| Compound | Space group | Case | Functional | Work function [eV] |
|---|---|---|---|---|
| Mg5LuO6 | C2/m | (100) surface | ML-r²SCAN | 3.0 |
| Mg2Os | I4/mcm | (112) surface | ML-r²SCAN | 3.6 |
| ZrTiSi | Cmcm, #63 | (112)-oriented surface | ML-r²SCAN | 4.1 |
| CsBa2Au3 | Cmcm, #63 | (001)-oriented surface | ML-r²SCAN | 2.0 |
| Sc3Nb2Ga5Si6 | C2/m | (010) surface | ML-GGA-PBEsol | 4.2 |
| Hf6IrGa2 | Cmcm, #63 | (021)-oriented surface | ML-r²SCAN | 3.8 |
| NbCu2Si | Fm-3m, #225 | (221)-oriented surface | ML-r²SCAN | 4.5 |
| Ca6Cu7Ge3Au2 | Immm | (310) surface | ML-r²SCAN | 3.4 |